Calculated results with some random noise added

{"compound": "AlN", "system": "O_i diffusion, q=0", "method": "approximate r²SCAN", "ΔE_m for 3D migration [eV]": 2}
{"compound": "4H-SiC", "system": "vacancy-assisted diffusion of substitutional Al on Si sites, q=-1, unpaired electrons: 2", "method": "approximate r²SCAN", "barrier to migration along the (0 0 1) plane [eV]": 4.54}
{"compound": "MgO", "space_group": "Fm-3m", "system": "Ti migration by the vacancy mechanism, rock-salt, on Mg's site, paired with a vacancy of Mg, charge 0", "method": "approximate r²SCAN", "ΔE_m for 3D migration [eV]": 2.79}
{"compound": "hexagonal La2O3", "system": "vacancy-assisted diffusion of substitutional F on O sites, q=+3", "method": "approximate r²SCAN", "remark": "The guest and the vacancy have formal charges of one sign, so they may repel, and be kept together only by the definition", "barrier to migration along the (0 0 1) plane [eV]": 0.3}
{"compound": "GaN", "system": "O_i diffusion, q=0", "method": "approximate HSE06", "barrier to migration along the (0 0 1) plane [eV]": 2}
{"compound": "TiO2", "space_group": "P42/mnm", "system": "Sb migration by the interstitial mechanism, rutile, charge +5", "method": "approximate HSE06", "remark": "r2SCAN's barrier changed by -0.58 eV from the smaller supercell to the larger, so it may not be converged in the cell's size", "barrier to migration along the (0 0 1) plane [eV]": 1.58}
{"compound": "rutile GeO2", "system": "N_i diffusion, q=-1", "method": "approximate r²SCAN", "ΔE_m for 3D migration [eV]": 1.69}
{"compound": "monoclinic ZrO2", "system": "vacancy-assisted diffusion of substitutional Sn on Zr sites, q=-4", "method": "approximate r²SCAN", "[0 0 1] migration barrier [eV]": 2.16}